Machine-learning estimates for real and hypothetical materials (not calculations)

Calculations on RhNi14Ru in #123 with ML-DFT-r2SCAN yield a saturation magnetic polarisation Js of 0.79 T.
With ML-DFT-r2SCAN, we obtain for Sc2Al3Os5O20 in P1 a saturation magnetic polarisation Js of 0.00 T.
With ML-DFT-r2SCAN, we obtain for NiAl6 in #12 a saturation magnetic polarisation Js of 0.04 T.
With ML-DFT-r2SCAN, we obtain for Pt2AgV in #40 a saturation magnetic polarisation Js of 0.01 T.